Estimates for ideal, clean interfaces

Crystal & Method & Work of separation [J/m²] \\
\hline
LaCu2(10-11) covered by Cu3Au(100) & ML-predicted r2SCAN+rVV10 & 2.76 \\